Learned estimates of DFT results for known or invented materials (not first-principles results)

When triclinic Na8Ti5O14 (space group P-1) is calculated with ML-r2SCAN+U, the specific heat at constant volume at 298 K is 0.817 kJ/(kg K).
When tetragonal Ba2SnCN (space group P4/nbm) is calculated with ML-DFT-r2SCAN, the specific heat at constant volume at 298 K is 0.259 kJ/(kg K).
We ran ML-DFT-r2SCAN on orthorhombic CoRuB3 (space group Cmcm) and found that its specific heat at constant volume at 298 K is 0.445 kJ/(kg K).
When rhombohedral ScAlCr2O6 (space group R3) is calculated with ML-r2SCAN+U, the specific heat at constant volume at 298 K is 0.648 kJ/(kg K).
We ran ML-r2SCAN+rVV10 on monoclinic AsBO3 (space group Cc) and found that its specific heat at constant volume at 298 K is 0.586 kJ/(kg K).
When orthorhombic Sr3LiB7H4Br24 (space group Ima2) is calculated with ML-DFT-r2SCAN, the specific heat at constant volume at 298 K is 0.351 kJ/(kg K).
We ran ML-r2SCAN+U on monoclinic NaCoF4 (space group P21/c) and found that its specific heat at constant volume at 298 K is 0.809 kJ/(kg K).
When tetragonal AgGa2SbSe2 (space group I-4m2) is calculated with ML-r2SCAN+rVV10, the specific heat at constant volume at 298 K is 0.270 kJ/(kg K).
We ran ML-DFT-r2SCAN on NaBaMoN3 (space group C2/c) and found that its specific heat at constant volume at 298 K is 0.396 kJ/(kg K).
When tetragonal Sr2AlO4 (space group I4/mmm) is calculated with ML-DFT-r2SCAN, the specific heat at constant volume at 298 K is 0.546 kJ/(kg K).
When monoclinic Sm2Mn12Cr2NiP10 (space group C2/m) is calculated with ML-DFT-r2SCAN, the specific heat at constant volume at 298 K is 0.419 kJ/(kg K).
We ran ML-DFT-r2SCAN on orthorhombic Co2CaSn (space group Imm2) and found that its specific heat at constant volume at 298 K is 0.344 kJ/(kg K).
When monoclinic NdAsS4 (space group C2/c) is calculated with ML-DFT-r2SCAN, the specific heat at constant volume at 298 K is 0.396 kJ/(kg K).
When Na2Bi4O7 (space group P-1) is calculated with ML-DFT-r2SCAN, the specific heat at constant volume at 298 K is 0.280 kJ/(kg K).
We ran ML-DFT-r2SCAN on orthorhombic GaNb3N6 (space group Pna21) and found that its specific heat at constant volume at 298 K is 0.420 kJ/(kg K).
We ran ML-r2SCAN+U on tetragonal CuV(AsO4)2 (space group I4/mmm) and found that its specific heat at constant volume at 298 K is 0.556 kJ/(kg K).
When rhombohedral ordered Sr0.25Ca0.75MgO2 (space group R-3m) is calculated with ML-DFT-r2SCAN, the specific heat at constant volume at 298 K is 0.750 kJ/(kg K).
When monoclinic TeGa2S6 (space group C2) is calculated with ML-r2SCAN+rVV10, the specific heat at constant volume at 298 K is 0.436 kJ/(kg K).
We ran ML-DFT-r2SCAN on triclinic Cs2NbCuO3F7 (space group P-1) and found that its specific heat at constant volume at 298 K is 0.478 kJ/(kg K).
We ran ML-r2SCAN+rVV10 on monoclinic K2P2S6 (space group P21) and found that its specific heat at constant volume at 298 K is 0.654 kJ/(kg K).
When rhombohedral K2Hf2TiOF12 (space group R-3m) is calculated with ML-DFT-r2SCAN, the specific heat at constant volume at 298 K is 0.514 kJ/(kg K).
When monoclinic CaNd2Ga2SnTe8 (space group P21/c) is calculated with ML-r2SCAN+rVV10, the specific heat at constant volume at 298 K is 0.214 kJ/(kg K).
We ran ML-DFT-r2SCAN on tetragonal BaIrF4 (space group I4/mcm) and found that its specific heat at constant volume at 298 K is 0.323 kJ/(kg K).
When orthorhombic La3BiO7 (space group P212121) is calculated with ML-r2SCAN+U, the specific heat at constant volume at 298 K is 0.312 kJ/(kg K).
When monoclinic MgP2O6 (space group C2/c) is calculated with ML-DFT-r2SCAN, the specific heat at constant volume at 298 K is 0.762 kJ/(kg K).
We ran ML-r2SCAN+U on monoclinic Cs2Ni3V2O8(OH)2 (space group C2/m) and found that its specific heat at constant volume at 298 K is 0.485 kJ/(kg K).
We ran ML-r2SCAN+rVV10 on monoclinic Cu2CaGeTeSe3 (space group Cm) and found that its specific heat at constant volume at 298 K is 0.315 kJ/(kg K).
When monoclinic LiF (space group P21/c) is calculated with ML-DFT-r2SCAN, the specific heat at constant volume at 298 K is 1.45 kJ/(kg K).
We ran ML-DFT-r2SCAN on GeNbO3 (space group Pnma) and found that its specific heat at constant volume at 298 K is 0.459 kJ/(kg K).
When NaLu(MoO4)2 (space group P-1) is calculated with ML-DFT-r2SCAN, the specific heat at constant volume at 298 K is 0.434 kJ/(kg K).
When monoclinic Sr6AgAu2N (space group P21/c) is calculated with ML-DFT-r2SCAN, the specific heat at constant volume at 298 K is 0.234 kJ/(kg K).
When monoclinic Ba2Mn2AsPO (space group Cm) is calculated with ML-DFT-r2SCAN, the specific heat at constant volume at 298 K is 0.323 kJ/(kg K).